According to an ML model of a learned potential, (SiO2)0.788(Sc2O3)0.212 glass has a mass density of 2.65 g/cm³.
According to an ML model of a learned potential, Ge40Si8Se52 glass (at.%) has a mass density of 4.36 g/cm³.